Be3LaN3 (space group P63/mmc) was studied in ML-r2SCAN, where its net magnetic moment equals 0.000 μB/atom.